## Al₀.₅Ga₀.₅O₀.₉₁N₀.₃₉/4H-SiC interface
ML-r2SCAN with hybrid band edges results
remark: a learned potential made the glass; this method failed a lab check
CBO (barrier for electrons): -0.44 eV

## CuAu(101) bonded to Ti-terminated Ti₂AlC(0001)
ML-r2SCAN+rVV10 results
remark: this method failed a lab check
ideal work of separation: 4.24 J m-2

## palladium(001) bonded to C-terminated Ti₃AlC(111)
ML-r2SCAN+rVV10 results
remark: this method failed a lab check
ideal work of separation: 4.93 J m-2

## Ga7ScTe20 in Cm
ML-DD-RSH-CAM with spin-orbit coupling results
estimated E_gap: 1.10 eV